Machine-learning estimates, not calculations

Q: What does ML-estimated r²SCAN+rVV10 give for Re(0001) on Zr-ended ZrB2(0001) (aluminium diboride structure) (remark: this method has passed no lab check, and failed one on pairs that react)?
A: The work of separation (WoS) is 4.93 J/m2.

Q: What does ML-estimated r²SCAN+rVV10 give for the tetragonal SnF4(001)/orthorhombic SrBi2Ta2O9(100) interface?
A: The work of interfacial separation is 0.43 J/m2.

Task: estimate the ML-estimated r²SCAN+rVV10 result for the rhombohedral La4Ti3O12(0001)/tetragonal AgLaOS(001) interface.
Answer: work of interfacial separation 1.06 J/m2

Q: What does ML-estimated r²SCAN+rVV10 give for Re(0001) on SiC(11−20) (4H structure) (remark: this method failed its lab check)?
A: The work of separation (WoS) is 4.03 J/m2.

Task: estimate the ML-estimated r²SCAN+rVV10 result for P4/mbm YB4(100) on I4/mmm Pt2Si(101).
Answer: work of interfacial separation 3.01 J/m2

Q: What does ML-estimated r²SCAN+rVV10 give for Fm-3m Rh(100) on I41/a SrMoO4(001) (remark: this method failed a lab check: work of separation)?
A: The work of interfacial separation is 1.19 J/m2.

Q: What does ML-estimated r²SCAN+rVV10 give for Pnnm OsSb2(010) on P-3m1 CaI2(0001)?
A: The work of interfacial separation is 0.2 J/m2.

Q: What does ML-estimated r²SCAN+rVV10 give for the tetragonal ZrAl3(101)/orthorhombic LaYO3(001) interface (remark: this method failed a lab check: work of separation)?
A: The work of interfacial separation is 1.69 J/m2.

Q: What does ML-estimated r²SCAN+rVV10 give for the body-centered tetragonal In(101)/L21 Co2FeAl(111) interface?
A: The work of interfacial separation is 2.63 J/m2.

Q: What does ML-estimated r²SCAN+rVV10 give for the orthorhombic Rh2S3(100)/rhombohedral LiRhO2(10-14) interface?
A: The work of interfacial separation is 1.45 J/m2.

Task: estimate the ML-estimated r²SCAN+rVV10 result for the MAX-phase Ti2AlN(0001)/trigonal GeO2(01-11) interface (remark: this method failed a lab check: work of separation).
Answer: work of interfacial separation 4.9 J/m2

Task: estimate the ML-estimated r²SCAN+rVV10 result for the hexagonal Pr(0001)/bcc Na(111) interface.
Answer: work of interfacial separation 0.8 J/m2

Q: What does ML-estimated r²SCAN+rVV10 give for the monoclinic Ni5Ge3(100)/orthorhombic AlInN2(010) [wurtzite (10-10)] interface (remark: this method failed a lab check: work of separation)?
A: The work of interfacial separation is 2.45 J/m2.

Q: What does ML-estimated r²SCAN+rVV10 give for the tetragonal CuAl2(110)/hexagonal AuSn(10-11) interface?
A: The work of interfacial separation is 1.85 J/m2.

Task: estimate the ML-estimated r²SCAN+rVV10 result for P6/mmm BaAg5(0001) on P63/mmc Nb2GaC(0001).
Answer: work of interfacial separation 3 J/m2

Q: What does ML-estimated r²SCAN+rVV10 give for P6/mmm CoSn(0001) on P63/mmc Ti2GaN(0001)?
A: The work of interfacial separation is 5.15 J/m2.

Task: estimate the ML-estimated r²SCAN+rVV10 result for the Cu3Au-type PaIr3(110)/tetragonal ZnSnAs2(110) interface (remark: this method failed a lab check: work of separation).
Answer: work of interfacial separation 3.45 J/m2

Task: estimate the ML-estimated r²SCAN+rVV10 result for the cubic LaPt2(100)/hexagonal Re(10-10) interface.
Answer: work of interfacial separation 3.52 J/m2

Task: estimate the ML-estimated r²SCAN+rVV10 result for the trigonal SrZn2As2(0001)/tetragonal AgInSe2(101) interface.
Answer: work of interfacial separation 0.58 J/m2

Q: What does ML-estimated r²SCAN+rVV10 give for the fcc Ag(100)/orthorhombic TlF3(010) interface (remark: this method failed a lab check: work of separation)?
A: The work of interfacial separation is 1.6 J/m2.

Q: What does ML-estimated r²SCAN+rVV10 give for the rock-salt LiH(100)/ilmenite-type CaSnO3(10-14) interface?
A: The work of interfacial separation is 0.85 J/m2.

Q: What does ML-estimated r²SCAN+rVV10 give for the rhombohedral PtTe(0001)/fcc Pt(110) interface?
A: The work of interfacial separation is 2.22 J/m2.

Q: What does ML-estimated r²SCAN+rVV10 give for the tetragonal CdSiAs2(101)/trigonal CuScS2(11-20) interface?
A: The work of interfacial separation is 0.54 J/m2.

Task: estimate the ML-estimated r²SCAN+rVV10 result for the orthorhombic BaAg2(112)/hexagonal TaB2(10-12) interface.
Answer: work of interfacial separation 2.21 J/m2

Q: What does ML-estimated r²SCAN+rVV10 give for P63/mmc Co(0001) on P-3m1 La2O3(01-11) (remark: this method failed a lab check: work of separation)?
A: The work of interfacial separation is 1.32 J/m2.

Q: What does ML-estimated r²SCAN+rVV10 give for the cubic ZrO2(110)/tetragonal CdZnTe2(100) [zincblende (110)] interface?
A: The work of interfacial separation is 0.66 J/m2.

Task: estimate the ML-estimated r²SCAN+rVV10 result for I4/mmm TiGa3(112) on R-3c Ga2O3(01-12) (remark: this method failed a lab check: work of separation).
Answer: work of interfacial separation 1.9 J/m2

Q: What does ML-estimated r²SCAN+rVV10 give for Fm-3m Rh2P(111) on P4132 Mo3Al2C(110)?
A: The work of interfacial separation is 3.84 J/m2.

Task: estimate the ML-estimated r²SCAN+rVV10 result for Cu3Au(111)/RhSi(110) (FeSi structure) (remark: this method has passed no lab check, and failed one on pairs that react).
Answer: work of separation (WoS) 2.79 J/m2

Task: estimate the ML-estimated r²SCAN+rVV10 result for the orthorhombic TiSi(001)/c-BN(110) interface (remark: this method failed a lab check: work of separation).
Answer: work of interfacial separation 1.42 J/m2

Task: estimate the ML-estimated r²SCAN+rVV10 result for the MoSi2-type OsAl2(110)/hexagonal BeO(10-10) interface.
Answer: work of interfacial separation 1.63 J/m2

Task: estimate the ML-estimated r²SCAN+rVV10 result for the CrB-type TaB(010)/orthorhombic Cs2P3(001) interface (remark: this method failed a lab check: work of separation).
Answer: work of interfacial separation 0.68 J/m2